Machine-learning estimates, not calculations

monoclinic HfO2 in P21/c, C in place of one Hf atom next to a Nb_Hf substitution
functional: surrogate HSE06
complex binding energy for total charge +2: 0.35 eV

β-Ga2O3, C_O substitution next to a Ta_Ga substitution
functional: surrogate HSE06
E_B (neutral): 1.95 eV